Machine-learning estimates for materials that may not exist:

K2WSe4 [Pnma], (100) surface by ML-r2SCAN+rVV10 → γ_surf 0.24 J/m²
SrSc2TiS6 [P2_1/c, monoclinic], (10-2) facet by ML-r2SCAN → γ_surf 0.52 J/m²
Sc6Ga2W [Fm-3m, cubic], (111) facet by ML-r2SCAN → γ_surf 1.32 J/m²
GaB3O6 [P6_3mc, hexagonal], (21-30) facet by ML-r2SCAN → γ_surf 0.50 J/m²
TlOs(PO4)2 [P-3, trigonal], (11-22) facet by ML-r2SCAN → γ_surf 0.60 J/m²
Cr3Sn4Sb2 [C2, monoclinic], (021) facet by ML-r2SCAN → γ_surf 0.68 J/m²
Rh2SnAs4Te [Pnnm, orthorhombic], (010) facet by ML-r2SCAN → γ_surf 0.80 J/m²
BaBi2Te4 [C2/c, monoclinic], (40-1) facet by ML-r2SCAN+rVV10 → γ_surf 0.35 J/m²
HfC6Mo2 [C2/m, monoclinic], (10-3) facet by ML-r2SCAN → γ_surf 1.74 J/m²
CaCo4P2 [P4_2/mnm, tetragonal], (310) facet by ML-r2SCAN → γ_surf 1.51 J/m²
YErCdSe2S2 [P2_1, monoclinic], (001) facet by ML-r2SCAN → γ_surf 0.48 J/m²
Sc6Mo2O [Fm-3m, cubic], (331) facet by ML-r2SCAN → γ_surf 1.42 J/m²
Pd8Zr33N30 [I4/mmm, tetragonal], (100) facet by ML-r2SCAN → γ_surf 1.53 J/m²
VRhAu [Cmcm, orthorhombic], (311) facet by ML-r2SCAN → γ_surf 1.69 J/m²
Hf4Sc2InRh4 [I4/mmm, tetragonal], (001) facet by ML-r2SCAN → γ_surf 0.95 J/m²
Y7Ge [P2_1/c, monoclinic], (10-1) facet by ML-r2SCAN → γ_surf 1.05 J/m²